Surrogate-model predictions

Calculations on P-3m1 Ta2C(0001) on Pm-3m TbMg(111) with ML-r2SCAN+rVV10 yield an ideal work of separation (W_sep) of 2.9 J/m².
With ML-r2SCAN+rVV10, we obtain for Co (111) [Fm3̄m] grown on K (100) [Im3̄m] an ideal work of separation (W_sep) of 1.2 J/m².
Calculations on Fm-3m HoS(100) on P63mc AlN(10-10) with ML-r2SCAN+rVV10 (remark: this method failed a lab check: work of separation) yield an ideal work of separation (W_sep) of 1.4 J/m².
With ML-r2SCAN+rVV10, we obtain for Fm-3m ErSb(100) on P63/mmc Cr2AlC(10-10) an ideal work of separation (W_sep) of 1.3 J/m².